Surrogate-model predictions

1. interface between Al3Sc (111) and B-terminated MgB2 (10−14) (aluminium diboride structure): ML-predicted r2SCAN+rVV10 (remark: this method has passed no lab check, and failed one on pairs that react) work of separation 1.9 J/m^2
2. P21/m HfTe3(001) on Cmcm CaTi2O4(010): ML-predicted r2SCAN+rVV10 work of separation 1.4 J/m^2
3. Na2S (111) (Fm-3m) on an AlP (111)B (F-43m) substrate: ML-predicted r2SCAN+rVV10 work of separation 0.4 J/m^2
4. TbZn (110) (Pm-3m) on a PdCu3 (100) (Pm-3m) substrate: ML-predicted r2SCAN+rVV10 work of separation 3.3 J/m^2
5. Bi2MgO6 (100) (P4_2/mnm) on a Tl2PtCl6 (100) (Fm-3m) substrate: ML-predicted r2SCAN+rVV10 work of separation 0.3 J/m^2
6. P4/mmm CuAu(001) on C2/c LiTa3O8(110): ML-predicted r2SCAN+rVV10 (remark: this method failed a lab check: work of separation) work of separation 0.9 J/m^2
7. MgIn2S4 (100) (Fd-3m) on a CaO2 (001) (I4/mmm) substrate: ML-predicted r2SCAN+rVV10 work of separation 0.3 J/m^2
8. P6/mmm LaZn5(10-10) on Pm-3m TbMg(100): ML-predicted r2SCAN+rVV10 work of separation 2.5 J/m^2
9. PdS (001) (P4_2/m) on a Mg3NF3 (100) (Pm-3m) substrate: ML-predicted r2SCAN+rVV10 work of separation 1.1 J/m^2
10. Pd2Si (11-21) (P-62m) on a ZrIr3 (111) (Pm-3m) substrate: ML-predicted r2SCAN+rVV10 work of separation 4.1 J/m^2
11. Ni2Si (101) (Pnma) on a Tb (10-10) (P6_3/mmc) substrate: ML-predicted r2SCAN+rVV10 work of separation 3.6 J/m^2
12. YZn (110) (Pm-3m) on a ThGe (100) (Fm-3m) substrate: ML-predicted r2SCAN+rVV10 work of separation 1.9 J/m^2
13. Pm-3m HfIr3(100) on Fm-3m Co2FeAl(100): ML-predicted r2SCAN+rVV10 work of separation 6.4 J/m^2
14. interface between Ga (010) and SrMoO4 (112) (scheelite structure): ML-predicted r2SCAN+rVV10 (remark: this method failed a lab check: a work of adhesion's change between two substrates) work of separation 0.7 J/m^2
15. Sn (101) (I4_1/amd) on a Mo3B2 (110) (P4/mbm) substrate: ML-predicted r2SCAN+rVV10 work of separation 3.2 J/m^2
16. PrHg (111) (Pm-3m) on a SrTiO3 (100) (Pm-3m) substrate: ML-predicted r2SCAN+rVV10 (remark: this method failed a lab check: work of separation) work of separation 1.9 J/m^2
17. ScAl3 (100) (Pm-3m) on a Ti3AlC2 (0001) (P6_3/mmc) substrate: ML-predicted r2SCAN+rVV10 work of separation 3.8 J/m^2
18. Na (100) (Im-3m) on a CaAgP (10-10) (P-62m) substrate: ML-predicted r2SCAN+rVV10 (remark: this method failed a lab check: work of separation) work of separation 1.2 J/m^2
19. YSi2 (10-10) (P6/mmm) on a TiO2 (112) (I4_1/amd) substrate: ML-predicted r2SCAN+rVV10 (remark: this method failed a lab check: work of separation) work of separation 0.8 J/m^2
20. TiRu (100) (Pm-3m) on a TiB (001) (Pnma) substrate: ML-predicted r2SCAN+rVV10 work of separation 6.3 J/m^2
21. CrB4 (100) (Pnnm) on a WSe2 (0001) (P6_3/mmc) substrate: ML-predicted r2SCAN+rVV10 (remark: this method failed a lab check: work of separation) work of separation 1.5 J/m^2
22. AlB2 (10-11) (P6/mmm) on a LuPO4 (110) (I4_1/amd) substrate: ML-predicted r2SCAN+rVV10 (remark: this method failed a lab check: work of separation) work of separation 0.7 J/m^2
23. Cmcm ZrSi(010) on Fm-3m Al(111): ML-predicted r2SCAN+rVV10 work of separation 2.1 J/m^2
24. CoPt (100) (P4/mmm) on a Cu3Au (111) (Pm-3m) substrate: ML-predicted r2SCAN+rVV10 work of separation 3.2 J/m^2